Estimated by a model fitted to DFT

ML-r2SCAN+rVV10 gives monoclinic MoO2(010)/SnO2(101) (remark: this method failed a lab check: work of separation) a work of interfacial separation of 2.29 J m⁻².
ML-r2SCAN+rVV10 gives P-3m1 Ag2F(10-10) on P63/mmc AgCoO2(10-10) (remark: this method failed a lab check: work of separation) a work of interfacial separation of 1.11 J m⁻².
ML-r2SCAN+rVV10 predicts that I4/mcm Zr2Ni(101) on Pm-3m ErMg(100) has a work of interfacial separation of 2.71 J m⁻².
ML-r2SCAN+rVV10 gives Li(110) bonded to Nb2C(0001) (remark: this method has passed no lab check, and failed one on pairs that react) a work of separation (WoS) of 2.29 J m⁻².
ML-r2SCAN+rVV10 gives Pd20Te7(11-20)/Ru(10-11) a work of interfacial separation of 3.59 J m⁻².
ML-r2SCAN+rVV10 predicts that LaCu2(10-10)/TaO2(101) has a work of interfacial separation of 2.09 J m⁻².
ML-r2SCAN+rVV10 gives TaNi2(112)/KMgF3(100) (remark: this method failed a lab check: work of separation) a work of interfacial separation of 0.95 J m⁻².
ML-r2SCAN+rVV10 predicts that P21/c MoO2(10-1) on P6422 TaSi2(0001) has a work of interfacial separation of 2.3 J m⁻².
ML-r2SCAN+rVV10 gives HoMg(100)/TiTe2(0001) a work of interfacial separation of 1.89 J m⁻².
ML-r2SCAN+rVV10 gives I4/mmm WSi2(101) on Pm-3m HfRu(111) a work of interfacial separation of 4.47 J m⁻².
ML-r2SCAN+rVV10 gives Pa-3 PdSb2(110) on Fm-3m YB12(110) a work of interfacial separation of 2.16 J m⁻².
ML-r2SCAN+rVV10 gives RuAl(110)/NiSb(10-11) a work of interfacial separation of 2.89 J m⁻².